To the reader: each result here is what a machine-learned model estimates the named functional would give, not a calculation or measurement. Some random noise has been added.

Estimated r2SCAN interface segregation energy (referenced to the dopant inside the semiconductor, negative if the best interface site attracts it) for an interface between GdSi2 and Si(001) containing a single In atom replacing Si (remark: an idealized interface): -1.7 eV.
Density functional theory with estimated r2SCAN puts the solute segregation energy (energy with the dopant at its preferred interface site less that with it in the semiconductor) for substitutional N on the Si site sitting between the Y (hcp) film and the Si(110) surface (remark: an idealized interface) at -2.0 eV.
The estimated r2SCAN prediction for the bulk-to-interface segregation energy of interstitial Cu at the interface between TaSn2 and Si(001) (remark: an idealized interface) is -1.6 eV.
For a system consisting of Zn occupying one Si site at the boundary between Si3Ge(001) and a film of amorphous Al2O3 (remark: an idealized interface; a learned potential made the glass), the estimated r2SCAN dopant segregation energy (positive if the dopant prefers the semiconductor interior to every interface site) is about -0.2 eV.
What does estimated r2SCAN give for the bulk-to-interface transfer energy (dopant energy at the best interface site minus that in the semiconductor) of substitutional Se at the interface that Si(111) forms with TiAl2 (remark: an idealized interface)? -1.7 eV.
Applied to H at an interstitial site placed at the W-on-Si(001) interface (remark: an idealized interface), estimated r2SCAN gives the interface segregation energy (lowest-energy interface site minus semiconductor bulk site) as -1.02 eV.
For the WC/Si(001) heterointerface hosting Cu at an interstitial site (remark: an idealized interface), the interfacial dopant segregation energy expected from estimated r2SCAN is about -1.3 eV.
Result for the C-on-Si substitution located at the Si(110)/Zr3Cu4Si2 boundary (remark: an idealized interface), estimated r2SCAN level, best-site segregation energy (interface minus semiconductor interior): -1.0 eV.
Applied to Al on the Si sublattice at the junction of YRh (relaxed from COD 2310893) and Si(111) (remark: an idealized interface), estimated r2SCAN gives the interface segregation energy as about -0.9 eV.
